Estimates for ideal, clean interfaces

Calculations on P21/m ZrTe3(001) on P3121 AlAsO4(01-12) with ML-estimated r²SCAN+rVV10 (remark: this method failed a lab check: work of separation) yield a work of separation per unit area of 0.45 J/m^2.
Calculations on a Sn(100)/Au2O3(100) junction with ML-estimated r²SCAN+rVV10 (remark: this method failed a lab check: work of separation) yield a work of separation per unit area of 3.4 J/m^2.
With ML-estimated r²SCAN+rVV10, we obtain for CuAu(101) on Ta2O5(111) (B-type pentoxide structure) (remark: this method failed a lab check: a work of adhesion's change between two substrates) an interface separation energy of 0.68 J/m^2.
Calculations on an Ag2BaSnS4(001)/Zr3GeO8(001) junction with ML-estimated r²SCAN+rVV10 yield a work of separation per unit area of 0.67 J/m^2.